Estimated by a model fitted to DFT

{"formula": "I4/mcm CoSn2(110) on P63mc CdBr2(0001) [4H polytype]", "xc": "ML-estimated r2SCAN+rVV10", "remark": "this method failed a lab check: work of separation", "work of separation (WoS) [J m-2]": 0.3}
{"formula": "tetragonal Cr5B3 (112) deposited on AlB2-type ThNi2 (10-10)", "xc": "ML-estimated r2SCAN+rVV10", "work of separation (WoS) [J m-2]": 5.2}
{"formula": "cubic HoTl (111) deposited on fluorite-type NiSi2 (110)", "xc": "ML-estimated r2SCAN+rVV10", "work of separation (WoS) [J m-2]": 2.3}
{"formula": "P6/mmm YCu5(0001) on I4/mmm TaNi2(110)", "xc": "ML-estimated r2SCAN+rVV10", "work of separation (WoS) [J m-2]": 3.7}
{"formula": "cubic MgAl2O4 (110) deposited on tetragonal AlGaAs2 (112) [zincblende (110)]", "xc": "ML-estimated r2SCAN+rVV10", "work of separation (WoS) [J m-2]": 1.4}
{"formula": "D03 LaMg3 (111) deposited on hexagonal Ru (10-11)", "xc": "ML-estimated r2SCAN+rVV10", "work of separation (WoS) [J m-2]": 3.4}
{"formula": "Pm-3m NbIr3(100) on F-43m GaAs(100)", "xc": "ML-estimated r2SCAN+rVV10", "remark": "this method failed a lab check: work of separation", "work of separation (WoS) [J m-2]": 3.8}
{"formula": "hexagonal Zr (0001) deposited on α-Ga (001)", "xc": "ML-estimated r2SCAN+rVV10", "work of separation (WoS) [J m-2]": 3.2}
{"formula": "hexagonal CuS (0001) deposited on monoclinic Ni3Sn4 (100)", "xc": "ML-estimated r2SCAN+rVV10", "work of separation (WoS) [J m-2]": 2}
{"formula": "MoB2 (01−12) (rhombohedral MoB2 structure) with a Pt (111) overlayer", "xc": "ML-estimated r2SCAN+rVV10", "remark": "this method has passed no lab check, and failed one on pairs that react", "interfacial cleavage energy [J m-2]": 4.1}
{"formula": "Fm-3m Al(100) on R-3m YOF(0001)", "xc": "ML-estimated r2SCAN+rVV10", "remark": "this method failed a lab check: work of separation", "work of separation (WoS) [J m-2]": 0.3}
{"formula": "fcc Au (111) deposited on orthorhombic SrCO3 (101)", "xc": "ML-estimated r2SCAN+rVV10", "remark": "this method failed a lab check: work of separation", "work of separation (WoS) [J m-2]": 0.5}
{"formula": "orthorhombic PbZrO3 (100) deposited on cubic Cu3TaSe4 (110)", "xc": "ML-estimated r2SCAN+rVV10", "work of separation (WoS) [J m-2]": 0.6}
{"formula": "Heusler Co2MnGe (111) deposited on bcc Nb (110)", "xc": "ML-estimated r2SCAN+rVV10", "work of separation (WoS) [J m-2]": 4.8}
{"formula": "hexagonal Hf2S (0001) deposited on tetragonal Hf2Si (211)", "xc": "ML-estimated r2SCAN+rVV10", "work of separation (WoS) [J m-2]": 3.7}
{"formula": "tetragonal Ti5Te4 (110) deposited on tetragonal MnF2 (110)", "xc": "ML-estimated r2SCAN+rVV10", "remark": "this method failed a lab check: work of separation", "work of separation (WoS) [J m-2]": 0.7}